crystal & symmetry & method & density [g/cm^3] \\
\hline
intermetallic Y5Pt2Ag2 & No. 64 & ML-r2SCAN & 7.8 \\